{"compound": "TiCuP", "space_group": "P-62m", "method": "ML-r2SCAN", "spin polarization of the current [%]": -7}
{"compound": "CuIr₂Pt", "space_group": "R3̄m", "method": "ML-r2SCAN", "spin polarization of the current [%]": -1}
{"compound": "Ni₉ZnPd₂", "space_group": "F222", "method": "ML-r2SCAN", "spin polarization of the current [%]": 59}
{"compound": "Fe₃Rh₇", "space_group": "C2/m", "method": "ML-r2SCAN", "spin polarization of the current [%]": 5}
{"compound": "BaAg₃Ni₄O₁₂", "space_group": "Im3̄", "method": "ML-r2SCAN+U", "spin polarization of the current [%]": 100}
{"compound": "Ca₃Co₂", "space_group": "C2/m", "method": "ML-r2SCAN", "spin polarization of the current [%]": 34}
{"compound": "FePdPtGa", "space_group": "P4mm", "method": "ML-r2SCAN", "spin polarization of the current [%]": 48}
{"compound": "BaMg₄Mn₃Pt₁₂Pb₂", "space_group": "P4/mmm", "method": "ML-r2SCAN", "spin polarization of the current [%]": 19}
{"compound": "CsHfCrN3", "space_group": "Cmcm", "method": "ML-r2SCAN+rVV10", "spin polarization of the current [%]": 73}
{"compound": "Y10MnCuSn3Sb2Te8", "space_group": "Pm", "method": "ML-r2SCAN+rVV10", "spin polarization of the current [%]": -8}
{"compound": "Ti₅ScFe₄", "space_group": "P4/mmm", "method": "ML-r2SCAN", "spin polarization of the current [%]": 24}
{"compound": "Pt₆MoCr₅", "space_group": "C2/m", "method": "ML-r2SCAN", "spin polarization of the current [%]": 4}
{"compound": "Zr2PRu4S2", "space_group": "Fm-3m", "method": "ML-r2SCAN", "spin polarization of the current [%]": 16}
{"compound": "SrLaMnO₄", "space_group": "I4mm", "method": "ML-r2SCAN+U", "spin polarization of the current [%]": 99}
{"compound": "Gd₃Co₂", "space_group": "C2/m", "method": "ML-r2SCAN", "spin polarization of the current [%]": 3}
{"compound": "Fe₃TiRu₄", "space_group": "Pmmm", "method": "ML-r2SCAN", "spin polarization of the current [%]": 10}